Within ML-r²SCAN with hybrid band edges, a-Ga$_{0.6}$Y$_{0.4}$O$_{0.91}$N$_{0.39}$ on top of GaN (remark: a learned potential made the glass; this method failed a lab check) is found to have a ΔE$_c$ (insulator relative to the semiconductor) of 0.59 eV.
the interface of AlP$_{0.75}$Sb$_{0.25}$ with GaAs$_{0.8125}$P$_{0.1875}$, pseudomorphic on GaAs(001) was studied in ML-HSE06+SOC (remark: this method failed a lab check), where its ΔE$_v$ (first layer relative to the second layer) equals -0.28 eV.
OsSi$_4$As$_4$(010) surface in P1, no. 1 (from the bulk band edges) was studied in ML-DFT-HSE06, where its ionization potential (IP) equals 5.66 eV.
Within ML-r²SCAN+rVV10, two-layer Nb$_2$CuS$_4$ (remark: this method failed a lab check) is found to have an energy per unit area required to separate the layers of 0.404 J m⁻².